Machine-learning estimates for possibly hypothetical materials (not calculations):

compound & method & remark & electron Schottky barrier [eV] \\
\hline
dicalcium nitride deposited on O-terminated diamond(110) & ML-r2SCAN with HSE06 band edges & this method failed a lab check & 3.27 \\